Estimated by a model fitted to DFT

I4/mmm MoSi2(001) on Pm-3n Mo3Ga(110) / estimated r2SCAN+rVV10 / W_sep 4.92 J m⁻²
monoclinic Ta2Te3(20-1)/B1 potassium iodide (110) interface / estimated r2SCAN+rVV10 (remark: this method failed a lab check: work of separation) / W_sep 0.24 J m⁻²
Pnma Pt2Ge3(100) on P63/mmc Zn(10-10) / estimated r2SCAN+rVV10 / W_sep 2.21 J m⁻²
monoclinic xenon tetrafluoride (10-2)/cubic barium oxide (100) interface / estimated r2SCAN+rVV10 / W_sep 1 J m⁻²
cubic strontium chloride (110)/cubic carbon(110) interface / estimated r2SCAN+rVV10 / W_sep 0.29 J m⁻²
orthorhombic titanium digermanide (111)/cubic TiRu(100) interface / estimated r2SCAN+rVV10 / W_sep 4.19 J m⁻²
hexagonal tungsten diboride (0001)/tetragonal barium trisulfide (100) interface / estimated r2SCAN+rVV10 (remark: this method failed a lab check: work of separation) / W_sep 4.17 J m⁻²
face-centered cubic palladium(111)/β-Li3Sb(100) interface / estimated r2SCAN+rVV10 (remark: this method failed a lab check: work of separation) / W_sep 2.17 J m⁻²
tetragonal dihafnium silicide (101)/wurtzite-stannite Cu2CdSiSe4(010) interface / estimated r2SCAN+rVV10 (remark: this method failed a lab check: work of separation) / W_sep 1.83 J m⁻²
cubic LaZn(100)/tetragonal bismuth oxyfluoride (001) interface / estimated r2SCAN+rVV10 (remark: this method failed a lab check: work of separation) / W_sep 1.25 J m⁻²
R-3m LiPb(11-20) on P63/mmc Tm(0001) / estimated r2SCAN+rVV10 / W_sep 1.86 J m⁻²
trigonal dititanium oxide (01-11)/orthorhombic germanium selenide (100) interface / estimated r2SCAN+rVV10 (remark: this method failed a lab check: work of separation) / W_sep 1.82 J m⁻²
film of cerium(111) on yttrium orthovanadate (100) / estimated r2SCAN+rVV10 (remark: this method failed a lab check: a work of adhesion's change between two substrates) / W_sep 1.76 J m⁻²
Fd-3m NdPt2(110) on P6/mmm YSi2(10-11) / estimated r2SCAN+rVV10 / W_sep 3.08 J m⁻²
cubic iridium(111)/cubic aluminum arsenide (110) interface / estimated r2SCAN+rVV10 (remark: this method failed a lab check: work of separation) / W_sep 2.82 J m⁻²
P-AuBr(001)/cubic indium arsenide (100) interface / estimated r2SCAN+rVV10 / W_sep 0.39 J m⁻²